# Properties predicted by machine learning for materials that may not exist (not first-principles results)

compound, space group, case, functional, remark, result
tetragonal CuInTe2 (001) on an orthorhombic ZrO2 (110) substrate, -, -, ML-r2SCAN+rVV10 with HSE06 band edges, -, valence offset (film less substrate) 2.99 eV
Na3Pu2CuPbS7, #63, -, ML-r2SCAN, -, static dielectric constant 23.7
W3Re2O16, C2, -, ML-r2SCAN+U, -, hole mass 6.9 m_e
BaCo2F6·H2O, #2, -, ML-r2SCAN+rVV10, -, shear modulus 24.4 GPa
KHfS2F, "P2_1/m, no. 11", Tm substitutional on K, ML-r2SCAN with HSE06 band edges, further charges may be stable; 4f levels left out, transition level above valence band (+1/0) 2.76 eV
InTe3PtAu, #9, -, ML-r2SCAN+rVV10, -, shear modulus 20.1 GPa
orthorhombic silver indium selenide, -, Ag-on-In antisite (Ag(In)), ML-HSE06, further charges may be stable, transition level above valence band (0/-1) 0.27 eV
SrY2PO2N3, #9, -, ML-HSE06, -, estimated band gap 3.56 eV